Crystal  Symmetry  System  Method  Remark  Result
Ac2CuNiO5  I-42m  -  ML-DFT-r2SCAN  -  E_form -2.44 eV per atom
InGaAs2(001) with a TiB2 overlayer  -  -  ML-DFT-r2SCAN  -  interfacial energy γ 2.18 J m⁻²
C2/m CuAl(001) on Fdd2 Ho3Sb4(110)  -  -  ML-r2SCAN+rVV10 with HSE06 band edges  this method failed a lab check; 4f levels left out  Ec − EF at the interface 0.29 eV
Li2ThTe3  C2/m  Li vacancy  ML-r2SCAN+rVV10 with HSE06 band edges  further charges may be stable  transition level ε(0/-) measured from the VBM 0.13 eV
CoCr4MgO8  P42/m  -  ML-r2SCAN+U  -  effective mass of holes 8.6 m_e
lithium indium diselenide (LiInSe2)  Pmc21  -  ML-r2SCAN+rVV10  without LO-TO splitting  highest Γ-point phonon frequency 360 cm⁻¹
Li2RuSi  P4/nmm  -  ML-DFT-r2SCAN  -  elastic shear modulus 39.0 GPa
Sr8Hf3GeO16  P21/m  (21-1) surface  ML-DFT-r2SCAN  -  IP 4.27 eV
amorphous B53Hf32Si15 oxide  -  -  ML-r2SCAN+rVV10  a learned potential made the glass  formation energy per atom -2.99 eV per atom
K2TcI4H2  C2/m  -  ML-r2SCAN+rVV10  -  CBM effective mass 3.9 m_e
C2CoU2  I4/mmm  -  ML-DFT-r2SCAN  without LO-TO splitting  highest Γ-point phonon frequency 645 cm⁻¹
a-(HfO2)0.442(ZrO2)0.395(Al2O3)0.163  -  -  ML-r2SCAN with HSE06's shift  a learned potential made the glass; this method failed a lab check  estimated optical band gap (Tauc) 5.35 eV
Li4NiHfO6  P21/c  -  ML-DFT-HSE06  -  high-frequency dielectric constant 4.81
Ni(111) deposited on CuScO2(10-10)  -  -  ML-r2SCAN+rVV10 with HSE06 band edges  this method failed a lab check  Ec − EF at the interface 1.95 eV
trigonal La2O3(0001)/CaWO4(001) interface, fit 2  -  -  ML-r2SCAN+rVV10 with HSE06 band edges  -  valence-band offset (film minus the substrate) 1.47 eV
amorphous Hf80Zr20 oxide  -  -  ML-r2SCAN+rVV10  a learned potential made the glass  Young's modulus E 149 GPa